These calculated values have been blurred a little, so none is exact

Compound  Space group  Case  Theory  Remark  Result
alpha-Al2O3  R-3c  Ga on Al's site  approximate HSE06  -  thermodynamic charge transition level (+1/0) from the valence band 0.22 eV
diamond cubic Si  Fd-3m  complex of substitutional aluminum on the silicon sublattice and sulfur in place of one silicon atom  approximate HSE06  -  binding energy (positive if they attract) (between neutral defects) 1.9 eV
bixbyite In2O3  -  first-neighbour pair formed by the Mg-on-In substitution and a vacant O site  approximate HSE06  -  +2/+1 thermodynamic level (from VBM) 0.18 eV
monoclinic HfO2  -  complex of an Al_Hf substitution and Al replacing a Hf atom  approximate HSE06  -  neutral binding energy 1.55 eV
germanium  -  nearest-neighbor pair of N at a Ge site and N replacing a Ge atom  approximate HSE06  -  binding energy (positive if they attract) (N_Ge(0) + N_Ge(0) → N_Ge–N_Ge(0)) 1.83 eV
monoclinic ZrO2  P21/c  substitutional C on the O sublattice next to substitutional La on the Zr sublattice  approximate HSE06  -  charge-conserving binding energy for C_O(0) + La_Zr(-1) → C_O–La_Zr(-1) 0.62 eV
zircon-type ZrSiO4  -  aluminum on the silicon site paired with an Al_Si substitution  approximate HSE06  -  E(0/-2) − E_VBM 1.76 eV
α-quartz SiO2  -  substitutional F on the O sublattice paired with S replacing an O atom  approximate HSE06  F_O–S_O(+1) has rearranged away from the named sites  pair binding energy for a Fermi level at mid-gap 0.7 eV
ZnO  P63mc  interstitial Zr with charge +4, wurtzite  approximate HSE06  In r2SCAN another form that isn't compact lies up to 0.4 eV below the one that the barrier counts from  migration barrier (within the (0 0 1) plane) 1.36 eV
wurtzite GaN  -  nearest-neighbor pair of a C_N substitution and B at a Ga site  approximate HSE06  -  transition level above valence band (0/-1) 0.92 eV
GaAs  F-43m  interstitial Sn atoms in charge state +2, zinc-blende  approximate r2SCAN  -  energy barrier for diffusion (excluding formation) (in all three dimensions) 1.38 eV
bixbyite Sc2O3  -  Na on interstitial sites in charge state +1  approximate r2SCAN  -  activation energy for migration (in all three dimensions) 1.06 eV
zinc-blende CdTe  -  Si interstitial carrying total charge +2  approximate r2SCAN  -  migration barrier (in all three dimensions) 1.15 eV
4H-SiC  -  nearest-neighbor pair of a H_i interstitial and Mg on the Si site  approximate HSE06  -  association energy for Mg_Si(-2) + H_i(+1) → Mg_Si–H_i(-1) 2.02 eV
wurtzite AlN  P63mc  nearest-neighbour pair of Mg substituting for Al and the C_N substitutional defect  approximate HSE06  C_N–Mg_Al(+4) can rearrange into a lower defect; C_N–Mg_Al(+4) may not be converged; C_N(+4) may not be converged  binding energy (positive if they attract) (C_N(+4) + Mg_Al(0) → C_N–Mg_Al(+4)) 3.05 eV
zinc-blende GaSb  -  Ag_int [+1]  approximate HSE06  -  migration barrier (in all three dimensions) 0.28 eV
HfZrO4  Pc  complex of Mg substituting for Hf and a Si atom occupying a Hf site, an ordered alloy  approximate HSE06  the host may rearrange around Mg_Hf–Si_Hf(0)  (0/-2) level measured from the valence band maximum 2.26 eV
diamond  -  Mg on the C sublattice and the Ge-on-C substitution side by side  approximate HSE06  -  defect-pair binding energy for Ge_C(0) + Mg_C(0) → Ge_C–Mg_C(0) 2.63 eV
β-Ga2O3  -  N occupying one O site and Cl at a site normally held by O on neighbouring sites  approximate HSE06  -  Fermi-level-dependent binding energy at mid-gap 0.43 eV
GeO2  P3121  diffusing C interstitials in charge state 0, α-quartz  approximate r2SCAN  -  hopping barrier for long-range diffusion (along [0 0 1]) 2.42 eV
crystalline InGaZnO4, with Ga and Zn ordered in rows  -  Al_Ga substitutional defect and a vacancy on the Zn sublattice side by side  approximate HSE06  Al_Ga–v_Zn can rearrange into a lower defect  binding energy (positive if they attract) (Fermi level at mid-gap) -0.01 eV
wurtzite BeO  -  first-neighbour pair formed by substitutional Li on the Be site and F on the O sublattice  approximate HSE06  -  binding energy of the neutral pair 8.4 eV
HfSiO4  I41/amd  diffusing Ru interstitials, q = +2, zircon-type  approximate r2SCAN  At the highest saddle the closed shell isn't the lowest electronic state; If the spin changes on the way, to 2 unpaired electrons, the barrier in r2SCAN could be as low as 1.84 eV; If the spin changes on the way, to 2 unpaired electrons, the barrier in HSE06 could be as low as 1.96 eV  migration barrier (along [0 0 1]) 1.86 eV
zinc-blende InP  -  V_In defect in the first coordination shell of N on the P sublattice  approximate HSE06  N_P–v_In can rearrange into a lower defect  transition level above valence band (-2/-3) 0.55 eV
beta-Si3N4  P63/m  1NN complex of the H interstitial with one Mg atom in place of a host Si atom  approximate HSE06  -  Fermi-level-dependent binding energy at the conduction band's bottom -0.83 eV
LiTaO3  R3c  +3 state of Mn in interstitial configuration, rhombohedral, unpaired electrons: 4  approximate r2SCAN  -  migration barrier (within the (0 0 1) plane) 1.14 eV
hexagonal La2O3  -  Zr on La's site next to interstitial H  approximate HSE06  -  binding energy evaluated at mid-gap 0.38 eV
zinc-blende SiGe  -  interstitial H atom as a nearest neighbour of As at a site normally held by Si, an ordered alloy  approximate HSE06  As_Si–H_i(0) can rearrange into a lower defect; As_Si–H_i can rearrange into a lower defect  complex binding energy for total charge 0 0.2 eV
bulk 2H-MoS2  -  fluorine atom occupying a sulfur site next to oxygen on the sulfur site  approximate HSE06  -  energy of the +1/0 transition above the valence band top 0.71 eV
rock-salt MgO  -  nearest-neighbor pair of interstitial H and Ti in place of one Mg atom  approximate HSE06  -  +2/+1 level, VBM-referenced 3.83 eV
rutile TiO2  -  nearest-neighbor pair of a hydrogen atom at an interstitial site and a vacant oxygen site  approximate HSE06  sensitive to the host's soft mode; the atom fills the vacancy  stabilization energy of the pair in v_O(0) + H_i(0) → v_O–H_i(0) 0.91 eV
bulk 2H-WS2  -  substitutional Cl on the S site and the Re_W substitutional defect side by side  approximate HSE06  the donor level of Re_W is probably too deep  binding energy of the pair in charge state +1 0.34 eV